ML estimates (not simulated directly)

Calculations on amorphous Ca0.39Si0.34B0.27O0.816N0.439 with ML-r2SCAN+rVV10 (remark: a learned potential made the glass) yield a gravimetric density of 2.70 g/cc.
Calculations on TiCu on AlGaN2(000-1) with ML-r2SCAN meta-GGA yield an interface energy of -0.62 J/m².
With ML-G0W0 with spin-orbit coupling, we obtain for AlH2Rb (space group #63) an estimated E_gap of 2.17 eV.
With ML-r2SCAN with HSE06 band edges, we obtain for Tb replacing La (Tb(La)) in La3NSe3 (space group #14) (at the allowed chemical potentials that minimize its formation energy) (remark: further charges may be stable) a defect formation energy with E_F halfway between the VBM and CBM of 0.33 eV.
Calculations on Rh(111)/ReB2(10−10) with ML-r2SCAN+rVV10 (remark: this method failed a lab check) yield a work of separation W_sep of 5.23 J/m².
With ML-r2SCAN+U, we obtain for the (001) surface of Co(BCl4)Cl (space group C2/c) (from the bulk band edges) a valence band maximum below the vacuum level of 7.58 eV.
With ML-r2SCAN+rVV10, we obtain for Zr3GeO8(001) (I-42m) on GaN(110) (F-43m) (remark: this method failed a lab check) a work of separation W_sep of 2.07 J/m².
Calculations on BaCa3Mg2 (space group #123) with ML-r2SCAN meta-GGA yield an ω_p of 3.41 eV.
With ML-r2SCAN+rVV10 with HSE06 band edges, we obtain for Os(0001)/NaF(110) an n-type Schottky barrier of 3.76 eV.
With ML-r2SCAN+rVV10, we obtain for amorphous 53CaO–47SiO2 (mol%) (remark: a learned potential made the glass) a Young's modulus E of 72 GPa.
Calculations on the (114) face of Bi2CdSe4 (space group #119) with ML-r2SCAN+rVV10 yield a valence band maximum below the vacuum level of 5.37 eV.
Calculations on Ag(111)/YF3(111) with ML-r2SCAN+rVV10 with HSE06 band edges yield an n-type Schottky barrier of 4.26 eV.
With ML-HSE06 hybrid DFT, we obtain for O6STi2Tl6 (space group #12) an estimated E_gap of 2.19 eV.
Calculations on Ag3Co4Hf (space group #139) with ML-r2SCAN meta-GGA yield an enthalpy of formation of 0.13 eV atom⁻¹.
Calculations on the (001) face of Co6Nb3Pd2Ti (space group #18) with ML-r2SCAN meta-GGA yield a vacuum work function of 4.50 eV.
With ML-r2SCAN meta-GGA, we obtain for As2GeS5 (space group #13) a high-frequency dielectric constant ε_∞ (r2SCAN) of 5.57.